# Neural-network predictions for known or invented materials

ML-DD-RSH-CAM run on NaBH4 (P42/nmc), vacant H site (VH) (remark: further charges may be stable) finished: acceptor ionization energy (1-/0) = 7.29 eV
ML-r2SCAN run on La5Cu4Te2As4S2F2 (R3) finished: predicted bandgap energy = 0.00 eV
ML-HSE06 run on Li22Cu4O13 (I4/m), (110) facet, from the bulk band edges finished: ionization energy = 3.69 eV
ML-r2SCAN run on PbNbF7 (P21/m) finished: heat of formation = -3.17 eV/atom